# Approximate values from a learned model for possibly hypothetical materials

With ML-HSE06 with spin–orbit coupling, we obtain for the junction between InSb<sub>0.25</sub>P<sub>0.75</sub> and CdSe<sub>0.375</sub>S<sub>0.625</sub>, pseudomorphic on InAs(001) (remark: this method failed a lab check) a VBO (InP<sub>0.75</sub>Sb<sub>0.25</sub> − CdS<sub>0.625</sub>Se<sub>0.375</sub>) of 1.02 eV.